{"compound": "melt-quenched amorphous Ga10Te81Se9", "method": "ML-r²SCAN+rVV10", "remark": "a learned potential made the glass", "density [g/cm³]": 5.54}
{"compound": "VB (101) with a CoAl (110) overlayer", "method": "ML-r²SCAN+rVV10", "remark": "this method failed a lab check", "separation work [J m⁻²]": 4.10}
{"compound": "cesium calcium protactinium sulfide (Cs3Ca2PaS6)", "space_group": "C2/m", "method": "ML-r²SCAN+rVV10", "mh [m_0]": 2.68}
{"compound": "indium aluminum nitride (InAlN2)", "space_group": "Pna2_1", "system": "point defect Cu_In", "method": "an ML model of the study of a defect (r²SCAN, against HSE06's band edges)", "remark": "further charges may be stable", "energy of formation of the defect with the Fermi energy at the gap centre, in the growth limit that favours it [eV]": 3.43}
{"compound": "Ag5F", "space_group": "P-3m1", "system": "(10-10) surface", "method": "ML-DFT (r2SCAN)", "E_vac − EF [eV]": 4.64}
{"compound": "strontium sulfate(10-1) surface", "space_group": "C2/m", "method": "ML-r²SCAN+rVV10", "E_vac − E_VBM [eV]": 7.16}
{"compound": "Fe(110) on TaB(111) (CrB structure)", "method": "ML-r²SCAN+rVV10", "remark": "this method failed a lab check", "separation work [J m⁻²]": 4.79}
{"compound": "Cd2Tl2AsBr3", "space_group": "C2/c", "method": "ML-hybrid DFT (HSE06)", "estimated VBM–CBM gap [eV]": 1.97}
{"compound": "strontium nickel cobalt oxide (SrNiCo2O6)", "space_group": "Cmcm", "method": "ML-r²SCAN+U", "formation enthalpy [eV/atom]": -1.56}
{"compound": "Cu3Ag3Na2Ge8Si6S24", "space_group": "R3", "method": "ML-r²SCAN+rVV10", "estimated VBM–CBM gap [eV]": 2.11}
{"compound": "yttrium indium oxide (Y2InO4)", "space_group": "I4/mmm", "method": "ML-DFT (r2SCAN)", "rigidity modulus [GPa]": 53}
{"compound": "TiO2", "space_group": "P21/c", "system": "Mn on Ti's site", "method": "ML-hybrid DFT (HSE06)", "remark": "further charges may be stable", "charge-state transition level (0/−) referenced to the VBM [eV]": 2.12}
{"compound": "Hg0.125Cd0.875S0.25Se0.75/GaAsSb (Sb content 93.75%), (001) orientation, at the in-plane lattice constant of GaSb", "method": "ML-HSE06 with spin–orbit coupling", "remark": "this method failed a lab check", "ΔEc (GaAs0.0625Sb0.9375 relative to Hg0.125Cd0.875S0.25Se0.75) [eV]": 0.64}
{"compound": "Tm-V-Rh-In compound Tm3VRhIn4", "space_group": "P-6", "method": "ML-r²SCAN+rVV10", "rigidity modulus [GPa]": 47.8}
{"compound": "Pd2CoO4H", "space_group": "R-3m", "method": "ML-DFT (r2SCAN)", "bulk modulus B [GPa]": 183}
{"compound": "amorphous Zn49Sn33Ti18 oxide", "method": "ML-DFT (r2SCAN)", "remark": "a learned potential made the glass", "DC dielectric constant": 16.6}
{"compound": "melt-quenched amorphous Ga42Se38S20", "method": "ML-r²SCAN+rVV10", "remark": "a learned potential made the glass", "energy of formation [eV/atom]": -0.63}
{"compound": "amorphous SiO2–HfO2 dielectric stack incorporating a layer of Nb–V–O with cation fractions of 50% Nb and 50% V", "method": "ML-DFT (r2SCAN)", "remark": "a learned potential made the glass; this method failed a lab check; the HfO2 is largely crystalline", "Vth change [V]": -0.267}
{"compound": "zinc tin phosphide(101) surface", "space_group": "I-42d", "system": "from the bulk band edges", "method": "ML-hybrid DFT (HSE06)", "E_vac − E_VBM [eV]": 5.10}
{"compound": "ZnO", "space_group": "P63mc", "system": "F on O's site", "method": "ML-hybrid DFT (HSE06)", "remark": "further charges may be stable", "charge-state transition level (+/0) referenced to the VBM [eV]": 2.49}
{"compound": "MgInN", "space_group": "C2/m", "method": "ML-r²SCAN+rVV10", "plasma frequency ωp [eV]": 4.24}
{"compound": "FeCa3Si2O8", "space_group": "Pmc2_1", "method": "ML-r²SCAN+U, with HSE06's ε∞", "static dielectric constant ε0": 9.1}
{"compound": "Fm-3m BaO(100) on P4mm BaTiO3(100), fit 2", "method": "ML-r²SCAN+rVV10", "remark": "this method failed a lab check", "ideal work of separation (W_sep) [J m⁻²]": 2.88}
{"compound": "Cr-Zn compound CrZn7", "space_group": "Fm-3m", "system": "point defect V_Zn^{×}, μ_Zn at the Zn-rich limit", "method": "ML-DFT (r2SCAN)", "formation energy [eV]": 0.32}